{"compound": "Ag12Ga7Mg5Ru2", "space_group": "Pmmm, No. 47", "method": "ML-r2SCAN meta-GGA", "plasma frequency [eV]": 4.6}
{"compound": "SrLaMn2O6 (half-doped LSMO)", "space_group": "I-42m, No. 121", "method": "ML-r2SCAN+U", "plasma frequency [eV]": 3.4}